KNaN10 (space group Pnma) by ML-r2SCAN with spin–orbit coupling → valence spin splitting 0.00 meV